Estimated by a model fitted to DFT

According to estimated HSE06, the interstitial Cl atom with charge +3 in SiC (space group F-43m) (3C) has a hopping barrier for long-range diffusion of 2.68 eV.
According to surrogate HSE06, B on Al's site next to F on O's site in alpha-Al2O3 (remark: shallow levels aren't counted) has a ε(+1/-1) above the valence band maximum of 6.65 eV.
At the surrogate HSE06 level, a Sn atom occupying a Hf site next to a Ni interstitial in polar orthorhombic HfO2 (remark: shallow levels aren't counted) shows a transition level above valence band (+4/+3) of 0.9 eV.
According to ML-HSE06, a single Si interstitial in the first coordination shell of N substituting for Si in diamond cubic Si (space group Fd-3m) has a stabilization energy of the pair in N_Si(-1) + Si_i(0) → N_Si–Si_i(-1) of 3.81 eV.